Rough figures, taken from calculations and perturbed at random.

With the approximate r2SCAN meta-GGA functional, the diffusional activation energy for Nb migration by the vacancy mechanism in Pt (Fm-3m, fcc, on Pt's site, paired with a vacancy of Pt) (remark: The lowest form has the vacancy as far from the guest as the definition allows, so they may repel, and be kept together only by the definition) works out to about 2.51 eV.
The approximate HSE06 + spin-orbit coupling data give the band offset VBM(InAs0.0625P0.9375) − VBM(In0.875Al0.125As0.125P0.875) for the InAs1−xPx (x = 0.9375)/In0.875Al0.125As0.125P0.875 heterojunction, strained to InP (001) as 0.03 eV.
The vacancy formation energy (VFE) for migration of the Si_Nb–V_Nb pair in niobium metal (Nb), according to approximate r2SCAN meta-GGA, is about 2.96 eV.
For manganese substituted for aluminum or gallium at the interface between AlN and the GaN(0001) substrate (2.85×10¹⁴ atoms/cm²) (remark: a nearly equal site gives another shift), the bulk-to-interface segregation energy ΔE_seg (AlN bulk reference) expected from approximate HSE06 hybrid DFT is 0.06 eV.
Within the approximate r2SCAN meta-GGA approximation, the free energy of grain boundary segregation for Mg solute in hcp Co at 800 K takes the value -0.3 eV.
In approximate HSE06 hybrid DFT, the shift of the VBO and CBO (Al0.25Ga0.75N − GaN) associated with boron substituted for aluminum or gallium at the interface between Al0.25Ga0.75N and the GaN(0001) substrate (2.85×10¹⁴ atoms/cm²) is about 0.00 eV.
In approximate r2SCAN meta-GGA, the bulk-to-interface segregation energy ΔE_seg (In0.5Al0.5P bulk reference) associated with H_i at the In0.5Al0.5P/In0.5Ga0.5P(001) heterointerface (1.55×10¹⁴ atoms/cm²) is -0.1 eV.
